These calculated values have been blurred a little, so none is exact

According to approximate DFT-HSE06, the V_Si–F_C complex in 4H-CSi (No. 186) (remark: v_Si can rearrange into a lower defect) has a binding energy (energy cost of separating the pair) for F_C^+1 + V_Si^-3 ⇌ (F_C-V_Si)^-2 of 4.01 eV.